ML-r2SCAN+rVV10 gives a two-layer Mn<sub>2</sub>Ga<sub>2</sub>S<sub>5</sub> slab (remark: this method failed a lab check) a W<sub>sep</sub> of 0.27 J m-2. ML-r2SCAN predicts that a diplatinum silicide contact to Ga<sub>2</sub>AsP(110) has a specific interfacial energy of 0.8 J m-2. ML-r2SCAN+rVV10 gives amorphous Ta<sub>17</sub>W<sub>13.4</sub>O<sub>43.1</sub>N<sub>26.4</sub> (remark: a learned potential made the glass) a mass density ρ<sub>m</sub> of 8.1 g cm⁻³. ML-r2SCAN+rVV10 with HSE06 band edges predicts that Fm-3m silver(110)/R-3m Ge<sub>4</sub>As<sub>2</sub>Te<sub>7</sub>(0001) (remark: this method failed a lab check) has an n-type Schottky barrier of 0.0 eV. ML-r2SCAN+rVV10 with HSE06 band edges predicts that a missing barium atom in As<sub>2</sub>Ba<sub>3</sub>Sb<sub>2</sub>Sr<sub>3</sub> (P6<sub>3</sub>/mmc) (optimal growth conditions for forming the defect) (remark: further charges may be stable) has an energy of defect formation with the Fermi level at the gap centre of 1.3 eV. ML-r2SCAN gives amorphous Co75P14Fe11 (remark: a learned potential made the glass) a mass density ρ<sub>m</sub> of 8.2 g cm⁻³. ML-HSE06 predicts that Bi<sub>6</sub>Cl<sub>12</sub>O<sub>8</sub>Sr<sub>5</sub> (Immm) has an estimated bandgap energy of 3.8 eV. ML-r2SCAN predicts that Ga<sub>2</sub>Ru<sub>3</sub>Sc (P-3m1) has an estimated bandgap energy of 0.0 eV. ML-r2SCAN+rVV10 gives As<sub>2</sub>Pt (P6/mmm) a bulk modulus B<sub>0</sub> of 146 GPa. ML-r2SCAN predicts that the (111) surface of Ti4In4CuIrAu2 (F-43m) has a work function of 4.1 eV. ML-r2SCAN predicts that the (011) facet of Ag<sub>3</sub>Ba<sub>3</sub>Sn (Cmcm) has a work function of 2.4 eV. ML-PBEsol predicts that Ba2Ti4GeIr3 (P4/mmm) has a bulk modulus B<sub>0</sub> of 80 GPa.